A fitted model's guesses for materials that may not exist.

crystal & space group & theory & theoretical maximum power conversion efficiency of a 0.5 μm thick solar cell from direct absorption [%] \\
\hline
strontium scandate & Fd$\bar{3}$m & ML-r²SCAN shifted to the HSE06 gap & 0 \\
SnScF$_5$ & Immm & ML-r²SCAN shifted to the HSE06 gap & 0 \\